Neither calculated nor measured, every value below is a machine-learned model's estimate of what the named method would find. Some random noise has been added.

Property: interfacial work of separation; system: the TiN(001)/Ta2C(01-11) (anti-CdI2 type) interface with oxygen impurities at 1.1e15 cm⁻² (remark: this method has passed no lab check, and failed one on pairs that react); ML-estimated r2SCAN+rVV10 value: 1.7 J/m^2.
For an overlayer of Rh(111) on LiGaO2(010) (β-NaFeO2 type) with nitrogen at 0.38 monolayer coverage at the buried interface (remark: this method failed a lab check: a work of adhesion's change between two substrates), the work of separation at the ML-estimated r2SCAN+rVV10 level of theory is about 1.1 J/m^2.
If ML-estimated r2SCAN is used for Cu(001) deposited over a sheet density of 2.5e14 chlorine atoms per cm² on TiC(110) (rock salt type) (remark: not checked against measurements), the resulting work of separation (relaxed separated slabs minus the joined interface, per unit area, with the impurity on its preferred side) is 2.5 J/m^2.
We consider an overlayer of Ga(010) on WSi2(101) (molybdenum disilicide type) with 9.9e14 atoms/cm² of nitrogen at the buried interface (remark: this method has passed no lab check, and failed one on pairs that react), for which the ML-estimated r2SCAN+rVV10 work of separation is 1.8 J/m^2.
Within ML-estimated r2SCAN+rVV10, the work of separation (relaxed separated slabs minus the joined interface, per unit area, with the impurity on its preferred side) for the Pb(111)/Hf-terminated HfB2(0001) (aluminium diboride type) stack with chlorine impurities at 5.2e14 cm⁻² between the layers (remark: this method has passed no lab check, and failed one on pairs that react) comes to 0.8 J/m^2.
Q: What is the ML-estimated r2SCAN+rVV10 relaxed work of separation (cost per unit area of detaching the film, with the impurity on the more favourable face) for RuAl(110)/YAlO3(100) (orthorhombic perovskite type) with an amount of fluorine equivalent to 2/3 ML between film and substrate (remark: this method failed a lab check: a work of adhesion's change between two substrates)? A: 1.42 J/m^2.
Within the ML-estimated r2SCAN+rVV10 approximation, the relaxed adhesion energy (work per area to split the interface, minimized over which surface keeps the impurity) for the TiN(001)/Al2O3(0001) (corundum structure) boundary decorated with 9.2 atoms/nm² of carbon (remark: this method failed a lab check: a work of adhesion's change between two substrates) takes the value 0.98 J/m^2.
Within ML-estimated r2SCAN+rVV10, the relaxed separation energy per unit area for the Zr(0001)/Ti-terminated TiB2(0001) (aluminium diboride type) boundary decorated with 1/4 ML of hydrogen (remark: this method has passed no lab check, and failed one on pairs that react) comes to 3.84 J/m^2.
If you need the relaxed separation work for the Ru(0001)/Si3N4(10-10) (β-silicon nitride structure) junction incorporating fluorine at a dose of 1.0e15 cm^-2 (remark: not checked against measurements), ML-estimated r2SCAN gives about 1.2 J/m^2.
According to ML-estimated r2SCAN, the relaxed work of adhesion for Bi(0001)/Mo-terminated SrMoO3(001) (cubic perovskite type) with 1.33 ML of carbon between film and substrate (remark: not checked against measurements) equals 0.6 J/m^2.
What does ML-estimated r2SCAN give for the relaxed interfacial work of separation of the Pb(111)/Ti-terminated Ti5Si3(10-11) (Mn5Si3 type) junction incorporating an amount of hydrogen equivalent to 0.58 ML (remark: not checked against measurements)? 0.9 J/m^2.
